Estimates for ideal, clean interfaces

ML-estimated r2SCAN+rVV10 run on tetragonal FeNi(100) grown on orthorhombic CaBr2(100) (remark: this method failed a lab check: work of separation) finished: W_sep = 0.59 J/m²
ML-estimated r2SCAN+rVV10 run on Pm-3m ThTe(110) on Pm-3m Pd3Sn(111) finished: W_sep = 2.35 J/m²
ML-estimated r2SCAN+rVV10 run on cubic HoHg(100) grown on orthorhombic ZnSiN2(010) (remark: this method failed a lab check: work of separation) finished: W_sep = 3.31 J/m²
ML-estimated r2SCAN+rVV10 run on Ir(001) coating on Li2O(111) (remark: this method failed a lab check: a work of adhesion's change between two substrates) finished: W_sep = 1.06 J/m²
ML-estimated r2SCAN+rVV10 run on Pm-3m Po(100) on Pm-3m FeCo(110) finished: W_sep = 2.09 J/m²
ML-estimated r2SCAN+rVV10 run on rhombohedral B(01-12) grown on tetragonal Ag2BaGeS4(001) finished: W_sep = 2.63 J/m²
ML-estimated r2SCAN+rVV10 run on tetragonal Ti5Se4(110) grown on orthorhombic LaLuO3(100) (remark: this method failed a lab check: work of separation) finished: W_sep = 1.3 J/m²
ML-estimated r2SCAN+rVV10 run on F-43m CuBr(110) on P4/nmm ThOTe(001) finished: W_sep = 0.21 J/m²
ML-estimated r2SCAN+rVV10 run on P-62m Pt2Ge(11-21) on I4/mmm KAgO(101) (remark: this method failed a lab check: work of separation) finished: W_sep = 1.34 J/m²
ML-estimated r2SCAN+rVV10 run on trigonal La2O3(0001) grown on rhombohedral BaSiF6(11-20) finished: W_sep = 0.86 J/m²
ML-estimated r2SCAN+rVV10 run on hexagonal Mg(10-11) grown on cubic V(110) finished: W_sep = 2.59 J/m²
ML-estimated r2SCAN+rVV10 run on R-3m PtCoO2(0001) on I4/mcm Ta5Si3(101) finished: W_sep = 6.45 J/m²
ML-estimated r2SCAN+rVV10 run on cubic AlAs(111)A grown on hexagonal CdS(0001)A finished: W_sep = 1.35 J/m²
ML-estimated r2SCAN+rVV10 run on cubic Sr3SnO(100) grown on cubic Nb3Au(110) finished: W_sep = 2.09 J/m²
ML-estimated r2SCAN+rVV10 run on cubic Au(110) grown on tetragonal RuO2(110) finished: W_sep = 1.31 J/m²
ML-estimated r2SCAN+rVV10 run on cubic Ni3Si(111) grown on hexagonal MgB2(10-11) finished: W_sep = 3.61 J/m²
ML-estimated r2SCAN+rVV10 run on cubic PrPt2(100) grown on rhombohedral NaHoS2(10-14) (remark: this method failed a lab check: work of separation) finished: W_sep = 1.41 J/m²
ML-estimated r2SCAN+rVV10 run on P63/mmc Ta3AlC2(0001) on P63/mmc LaSeF(10-12) (remark: this method failed a lab check: work of separation) finished: W_sep = 1.89 J/m²
ML-estimated r2SCAN+rVV10 run on trigonal CuScS2(11-20) grown on orthorhombic Cs2P3(111) finished: W_sep = 0.54 J/m²
ML-estimated r2SCAN+rVV10 run on hexagonal Mg(0001) grown on orthorhombic Y3Ge5(001) finished: W_sep = 1.53 J/m²
ML-estimated r2SCAN+rVV10 run on cubic RuAl(100) grown on tetragonal MgF2(110) (remark: this method failed a lab check: work of separation) finished: W_sep = 0.83 J/m²
ML-estimated r2SCAN+rVV10 run on hexagonal Ta4AlC3(0001) grown on cubic Nb(111) finished: W_sep = 4.12 J/m²
ML-estimated r2SCAN+rVV10 run on hexagonal Os(0001) grown on orthorhombic Ag3PS4(100) (remark: this method failed a lab check: work of separation) finished: W_sep = 1.88 J/m²
ML-estimated r2SCAN+rVV10 run on P-3m1 SiTe2(01-11) on Fm-3m Rh(100) finished: W_sep = 3.26 J/m²